Q: What does an ML model of the study of adsorption in HSE06+D4 (starting from r2SCAN's structures) give for a (100) slab of cubic ordered Mg₀.₂₅Cd₀.₇₅S [P-43m]?
A: The adsorption energy of CO by HSE06+D4 is -0.23 eV.